Approximate values from a learned model for materials that may not exist

Within ML-r²SCAN with HSE06 band edges, VPt in contact with 4H-SiC (0001) (remark: this method failed a lab check) is found to have a Schottky barrier to the conduction band of 1.72 eV.
Within ML-r²SCAN with HSE06 band edges, TaIr in contact with O-terminated diamond (110) (remark: this method failed a lab check) is found to have a Schottky barrier to the conduction band of 3.35 eV.
cobalt aluminide in contact with F-terminated diamond (001) was studied in ML-r²SCAN with HSE06 band edges (remark: this method failed a lab check), where its Schottky barrier to the conduction band equals 1.32 eV.
MgCu2 on InP(110) was studied in ML-r²SCAN with HSE06 band edges (remark: this method failed a lab check), where its Schottky barrier to the conduction band equals 0.22 eV.
Within ML-r²SCAN with HSE06 band edges, Re2P in contact with zinc oxide (000-1) (remark: this method failed a lab check) is found to have a Schottky barrier to the conduction band of 0.27 eV.
copper diselenide in contact with 3C-SiC (001) was studied in ML-r²SCAN with HSE06 band edges (remark: this method failed a lab check), where its Schottky barrier to the conduction band equals 0.07 eV.
Au2Ga in contact with H-terminated diamond (110) was studied in ML-r²SCAN with HSE06 band edges (remark: this method failed a lab check), where its Schottky barrier to the conduction band equals 4.91 eV.
VNi2Ga on InAlP2(001) was studied in ML-r²SCAN with HSE06 band edges (remark: this method failed a lab check), where its Schottky barrier to the conduction band equals 0.95 eV.
CoGa3 on N-terminated diamond(111) was studied in ML-r²SCAN with HSE06 band edges (remark: this method failed a lab check), where its Schottky barrier to the conduction band equals 0.78 eV.
dimolybdenum nitride in contact with 4H-SiC (0001) was studied in ML-r²SCAN with HSE06 band edges (remark: this method failed a lab check), where its Schottky barrier to the conduction band equals 1.46 eV.
Lu3Si5 on O-terminated diamond(110) was studied in ML-r²SCAN with HSE06 band edges (remark: this method failed a lab check), where its Schottky barrier to the conduction band equals 2.91 eV.
Pt5Ga3 in contact with silicon (111), with interfacial Cl was studied in ML-r²SCAN with HSE06 band edges (remark: this method failed a lab check), where its Schottky barrier to the conduction band equals 0.62 eV.
hafnium in contact with 3C-SiC (110) was studied in ML-r²SCAN with HSE06 band edges (remark: this method failed a lab check), where its Schottky barrier to the conduction band equals 0.40 eV.
Within ML-r²SCAN with HSE06 band edges, Ti2Pd3 in contact with zinc oxide (000-1) (remark: this method failed a lab check) is found to have a Schottky barrier to the conduction band of 0.20 eV.
yttrium in contact with gallium nitride (000-1) was studied in ML-r²SCAN with HSE06 band edges (remark: this method failed a lab check), where its Schottky barrier to the conduction band equals 0.38 eV.
Within ML-r²SCAN with HSE06 band edges, LaRh2 in contact with InGaP2 (110) (remark: this method failed a lab check) is found to have a Schottky barrier to the conduction band of 0.78 eV.
HfSn in contact with boron phosphide (110) was studied in ML-r²SCAN with HSE06 band edges (remark: this method failed a lab check), where its Schottky barrier to the conduction band equals 1.16 eV.
Lu5Si3 in contact with silicon (110), with interfacial Te was studied in ML-r²SCAN with HSE06 band edges (remark: this method failed a lab check), where its Schottky barrier to the conduction band equals 0.26 eV.
dizirconium silicide in contact with AlGaN2 (0001) was studied in ML-r²SCAN with HSE06 band edges (remark: this method failed a lab check), where its Schottky barrier to the conduction band equals 0.76 eV.
Within ML-r²SCAN with HSE06 band edges, nickel in contact with 6H-SiC (000-1) (remark: this method failed a lab check) is found to have a Schottky barrier to the conduction band of 1.13 eV.
ScIr on GaP(001) was studied in ML-r²SCAN with HSE06 band edges (remark: this method failed a lab check), where its Schottky barrier to the conduction band equals 0.90 eV.
Within ML-r²SCAN with HSE06 band edges, CaMg2 on Si(001) (remark: this method failed a lab check) is found to have a Schottky barrier to the conduction band of 0.17 eV.
PdSn3 in contact with silicon (111), with interfacial Te was studied in ML-r²SCAN with HSE06 band edges (remark: this method failed a lab check), where its Schottky barrier to the conduction band equals 0.48 eV.
Gd3Si5 in contact with gallium arsenide (110) was studied in ML-r²SCAN with HSE06 band edges (remark: this method failed a lab check; 4f levels left out), where its Schottky barrier to the conduction band equals 0.52 eV.
Within ML-r²SCAN with HSE06 band edges, Mo3Ge in contact with c-BN (001) (remark: this method failed a lab check) is found to have a Schottky barrier to the conduction band of 3.41 eV.
Mo3Os in contact with 4H-SiC (000-1) was studied in ML-r²SCAN with HSE06 band edges (remark: this method failed a lab check), where its Schottky barrier to the conduction band equals 1.25 eV.
TaPt2 in contact with β-Ga2O3 (-201) was studied in ML-r²SCAN with HSE06 band edges (remark: this method failed a lab check), where its Schottky barrier to the conduction band equals 0.11 eV.
zirconium disilicide in contact with gallium nitride (10-10) was studied in ML-r²SCAN with HSE06 band edges (remark: this method failed a lab check), where its Schottky barrier to the conduction band equals 0.74 eV.
Within ML-r²SCAN with HSE06 band edges, ScH2 on GaN(10-10) (remark: this method failed a lab check) is found to have a Schottky barrier to the conduction band of 0.75 eV.
Within ML-r²SCAN with HSE06 band edges, Hf2Ni in contact with β-Ga2O3 (-201) (remark: this method failed a lab check) is found to have a Schottky barrier to the conduction band of -0.31 eV.
Within ML-r²SCAN with HSE06 band edges, Mg2Au in contact with zinc oxide (0001) (remark: this method failed a lab check) is found to have a Schottky barrier to the conduction band of -0.51 eV.
iron in contact with O-terminated diamond (110) was studied in ML-r²SCAN with HSE06 band edges (remark: this method failed a lab check), where its Schottky barrier to the conduction band equals 3.48 eV.